Crystal	Theory	Energy per unit interface area [J/m2]
YSi/H-terminated diamond(100) Schottky junction	ML-r²SCAN	1.4